Machine-learning estimates, not calculations

We ran ML-estimated r2SCAN+rVV10 on the Pb (001)/ZnF₂ (100) interface (remark: this method has passed no lab check, and failed one on pairs that react) and found that its interfacial work of separation is 0.4 J/m^2. When the Sb (0001)/graphite-type C (0001) interface is calculated with ML-estimated r2SCAN+rVV10 (remark: this method failed its lab check), the interfacial work of separation is 0.3 J/m^2. We ran ML-estimated r2SCAN+rVV10 on C2/m Ni3Sn4(100) on P4/mbm Hf3Ge2(111) and found that its interfacial work of separation is 3.3 J/m^2. We ran ML-estimated r2SCAN+rVV10 on the Ru (0001) [P6₃/mmc]/TbMg (110) [Pm3̄m] interface and found that its interfacial work of separation is 3.6 J/m^2. We ran ML-estimated r2SCAN+rVV10 on the W (110)/B-terminated ZrB₂ (0001) interface (remark: this method has passed no lab check, and failed one on pairs that react) and found that its interfacial work of separation is 6.1 J/m^2. We ran ML-estimated r2SCAN+rVV10 on the NbSe₂ (0001) [P6₃/mmc]/HfS₂ (0001) [P3̄m1] interface (remark: this method failed a lab check: work of separation) and found that its interfacial work of separation is 0.3 J/m^2. We ran ML-estimated r2SCAN+rVV10 on the Rh (001)/tetragonal zirconia-type ZrO₂ (001) interface (remark: this method failed a lab check: a work of adhesion's change between two substrates) and found that its interfacial work of separation is 1.8 J/m^2. We ran ML-estimated r2SCAN+rVV10 on the LaGaO₃ (001) [Pnma]/GaAs (110) [F4̄3m] interface and found that its interfacial work of separation is 1.5 J/m^2. We ran ML-estimated r2SCAN+rVV10 on the LaCd (110) [Pm3̄m]/Pt₅Se₄ (001) [P2₁/c] interface and found that its interfacial work of separation is 2.4 J/m^2. We ran ML-estimated r2SCAN+rVV10 on the PtGe₂ (010) [Pnnm]/Lu (0001) [P6₃/mmc] interface and found that its interfacial work of separation is 3.2 J/m^2. When the NiAl (110)/CaO (110) interface is calculated with ML-estimated r2SCAN+rVV10 (remark: this method failed a lab check: a work of adhesion's change between two substrates), the interfacial work of separation is 1.6 J/m^2. When the SnTe (111) [Fm3̄m]/HfO₂ (110) [Fm3̄m] interface is calculated with ML-estimated r2SCAN+rVV10, the interfacial work of separation is 0.6 J/m^2. We ran ML-estimated r2SCAN+rVV10 on the Mo₂C (101) [Pbcn]/Co₂B (110) [I4/mcm] interface and found that its interfacial work of separation is 4.8 J/m^2. We ran ML-estimated r2SCAN+rVV10 on the ZrSi₂ (021) [Cmcm]/BiFeO₃ (112̄0) [R3c] interface (remark: this method failed a lab check: work of separation) and found that its interfacial work of separation is 2.4 J/m^2. When the CuCl (110) [F4̄3m]/GaP (110) [F4̄3m] interface is calculated with ML-estimated r2SCAN+rVV10, the interfacial work of separation is 1.2 J/m^2. When the Ta₅N₆ (101̄0) [P6₃/mcm]/HfO₂ (001) [P4₂/nmc] interface is calculated with ML-estimated r2SCAN+rVV10 (remark: this method failed a lab check: work of separation), the interfacial work of separation is 2.8 J/m^2. When the ZrO₂ (100) [P4₂/nmc]/Ba₃W₂O₉ (011̄2) [R3̄c] interface is calculated with ML-estimated r2SCAN+rVV10, the interfacial work of separation is 1.1 J/m^2. When the AlInAs₂ (100) [P4̄m2] [zincblende (110)]/As₂Te₃ (001) [C2/m] interface is calculated with ML-estimated r2SCAN+rVV10, the interfacial work of separation is 0.5 J/m^2. When the Ti (101̄0) [P6₃/mmc]/RbN₃ (100) [I4/mcm] interface is calculated with ML-estimated r2SCAN+rVV10 (remark: this method failed a lab check: work of separation), the interfacial work of separation is 1.1 J/m^2. When the SrBiO₃ (010) [P2₁/c]/BAs (110) [F4̄3m] interface is calculated with ML-estimated r2SCAN+rVV10, the interfacial work of separation is 2.3 J/m^2. When the K₂PtCl₆ (110) [Fm3̄m]/BaSnO₃ (110) [Pm3̄m] interface is calculated with ML-estimated r2SCAN+rVV10, the interfacial work of separation is 0.4 J/m^2. When Pbca HfO2(010) on P41212 SiO2(001) is calculated with ML-estimated r2SCAN+rVV10, the interfacial work of separation is 3.5 J/m^2. When the Pd (001)/brookite-type TiO₂ (001) interface is calculated with ML-estimated r2SCAN+rVV10 (remark: this method failed a lab check: a work of adhesion's change between two substrates), the interfacial work of separation is 1.2 J/m^2. We ran ML-estimated r2SCAN+rVV10 on Fm-3m LaS(100) on P63/mmc V2GaC(0001) and found that its interfacial work of separation is 2.2 J/m^2. When the CoGa (110) [Pm3̄m]/Al₂O₃ (100) [C2/m] interface is calculated with ML-estimated r2SCAN+rVV10 (remark: this method failed a lab check: work of separation), the interfacial work of separation is 0.4 J/m^2. When P42/mnm TaO2(100) on R-3c Al2O3(0001) is calculated with ML-estimated r2SCAN+rVV10 (remark: this method failed a lab check: work of separation), the interfacial work of separation is 0.9 J/m^2. We ran ML-estimated r2SCAN+rVV10 on the TaAs (101) [I4₁md]/CdS (100) [F4̄3m] interface (remark: this method failed a lab check: work of separation) and found that its interfacial work of separation is 2.4 J/m^2. We ran ML-estimated r2SCAN+rVV10 on Pm-3m PrHg(110) on Fd-3m LaRh2(110) and found that its interfacial work of separation is 2.9 J/m^2. When the BaMoO₃ (100) [Pm3̄m]/As₂Te₃ (100) [C2/m] interface is calculated with ML-estimated r2SCAN+rVV10 (remark: this method failed a lab check: work of separation), the interfacial work of separation is 0.7 J/m^2. We ran ML-estimated r2SCAN+rVV10 on the CaCd₂Sb₂ (0001) [P3̄m1]/CdS (110) [F4̄3m] interface and found that its interfacial work of separation is 0.6 J/m^2. We ran ML-estimated r2SCAN+rVV10 on the Gd₂BiO₂ (001) [I4/mmm]/NaMgF₃ (010) [Pnma] interface (remark: this method failed a lab check: work of separation) and found that its interfacial work of separation is 1.3 J/m^2. We ran ML-estimated r2SCAN+rVV10 on the ZrMo₂ (111) [Fd3̄m]/Ti₂GaN (0001) [P6₃/mmc] interface and found that its interfacial work of separation is 5.8 J/m^2.